# Neural-network predictions for materials that may not exist (not calculations)

Q: What does ML-DFT-r2SCAN give for a Gd2CrO2Se2(0 0 1) slab (C2/m)?
A: The valence band maximum below the vacuum level is 4.15 eV.

Q: What does ML-r2SCAN+rVV10 with HSE06 band edges give for cubic BAs(110)/cubic BaSnO3(100)?
A: The valence band lineup (BAs measured from BaSnO3) is 2.37 eV.

Q: What does ML-r2SCAN+rVV10 give for Na6SiSnSb6 (I-42m)?
A: The estimated energy gap is 0.71 eV.

Task: estimate the ML-r2SCAN+rVV10 result for amorphous Si21Se45Te34 (remark: a learned potential made the glass).
Answer: density (d) 4.22 g/cm³